Learned estimates of DFT results for materials that may not exist (not calculations)

melilite-type Ba₂MgGe₂O₇ was studied in ML-r2SCAN meta-GGA, where its Poisson's ratio ν equals 0.301.

Within ML-r2SCAN meta-GGA, UMn4P2 (P-3m1) is found to have a Poisson's ratio ν of 0.183.